{"formula": "Li2SrGeSe4", "sg": "I-42m", "case": "at 300 K", "xc": "ML-r2SCAN", "percentage of lattice thermal conductivity from wave-like tunnelling": 5.1}
{"formula": "Li2BeSiSe4", "sg": "Pca2_1", "case": "T = 300 K", "xc": "ML-r2SCAN", "percentage of lattice thermal conductivity from wave-like tunnelling": 1.9}
{"formula": "Zn2Ga3O8", "sg": "P1", "case": "at 300 K", "xc": "ML-r2SCAN+U", "percentage of lattice thermal conductivity from wave-like tunnelling": 6.3}
{"formula": "Cu4MnSi2S7", "sg": "C2", "case": "T = 300 K", "xc": "ML-r2SCAN", "percentage of lattice thermal conductivity from wave-like tunnelling": 3.7}
{"formula": "LiYbSi11Se12O12", "sg": "Pnma", "case": "T = 300 K", "xc": "ML-r2SCAN", "percentage of lattice thermal conductivity from wave-like tunnelling": 22.8}
{"formula": "Cd3Sn6As2Se2O16", "sg": "P-1", "case": "T = 300 K", "xc": "ML-r2SCAN+rVV10", "percentage of lattice thermal conductivity from wave-like tunnelling": 23.5}
{"formula": "Ba2CuWO6", "sg": "I4/mmm", "case": "T = 300 K", "xc": "ML-r2SCAN", "percentage of lattice thermal conductivity from wave-like tunnelling": 5.8}
{"formula": "Sr2AcTaN4", "sg": "Pmn2_1", "case": "T = 300 K", "xc": "ML-r2SCAN", "percentage of lattice thermal conductivity from wave-like tunnelling": 3.1}
{"formula": "Al2ZnGeSe6", "sg": "C2/m", "case": "T = 300 K", "xc": "ML-r2SCAN+rVV10", "percentage of lattice thermal conductivity from wave-like tunnelling": 6.7}
{"formula": "GeGa2O4", "sg": "P4_122", "case": "T = 300 K", "xc": "ML-r2SCAN+U", "percentage of lattice thermal conductivity from wave-like tunnelling": 13.2}
{"formula": "CaLaMgNbO6", "sg": "P2_1", "case": "T = 300 K", "xc": "ML-r2SCAN+U", "percentage of lattice thermal conductivity from wave-like tunnelling": 14.2}
{"formula": "magnesium orthosilicate", "sg": "P4_122", "case": "T = 300 K", "xc": "ML-r2SCAN", "percentage of lattice thermal conductivity from wave-like tunnelling": 3.7}
{"formula": "SrMnSn", "sg": "P4/nmm", "case": "T = 300 K", "xc": "ML-r2SCAN", "percentage of lattice thermal conductivity from wave-like tunnelling": 1.8}
{"formula": "Cd2Sn3Se8", "sg": "C2/m", "case": "at 300 K", "xc": "ML-r2SCAN+rVV10", "percentage of lattice thermal conductivity from wave-like tunnelling": 7.9}
{"formula": "Sr2Ca2Hf5Zr5N16", "sg": "Cc", "case": "at 300 K", "xc": "ML-r2SCAN", "percentage of lattice thermal conductivity from wave-like tunnelling": 16.7}
{"formula": "MgZn6Pt3S10", "sg": "I-42d", "case": "T = 300 K", "xc": "ML-r2SCAN", "percentage of lattice thermal conductivity from wave-like tunnelling": 3.7}
{"formula": "AgZnPS4", "sg": "I-4", "case": "T = 300 K", "xc": "ML-r2SCAN", "percentage of lattice thermal conductivity from wave-like tunnelling": 6.2}
{"formula": "La3NiInSe7", "sg": "P6_3", "case": "T = 300 K", "xc": "ML-r2SCAN", "percentage of lattice thermal conductivity from wave-like tunnelling": 20.9}
{"formula": "Sr2NbN3", "sg": "C2/c", "case": "T = 300 K", "xc": "ML-r2SCAN", "percentage of lattice thermal conductivity from wave-like tunnelling": 16.9}
{"formula": "KYP2S6", "sg": "P-1", "case": "T = 300 K", "xc": "ML-r2SCAN", "percentage of lattice thermal conductivity from wave-like tunnelling": 23.3}
{"formula": "Mg4GeSi", "sg": "P4/mmm", "case": "T = 300 K", "xc": "ML-r2SCAN", "percentage of lattice thermal conductivity from wave-like tunnelling": 3.5}
{"formula": "Sr2CaP2", "sg": "P21/c", "case": "at 300 K", "xc": "ML-r2SCAN+rVV10", "percentage of lattice thermal conductivity from wave-like tunnelling": 13.8}
{"formula": "Na3DyCl6", "sg": "P21/c", "case": "at 300 K", "xc": "ML-r2SCAN+rVV10", "percentage of lattice thermal conductivity from wave-like tunnelling": 45.6}
{"formula": "Dy3ZnCrS7", "sg": "P6_3", "case": "T = 300 K", "xc": "ML-r2SCAN", "percentage of lattice thermal conductivity from wave-like tunnelling": 13.2}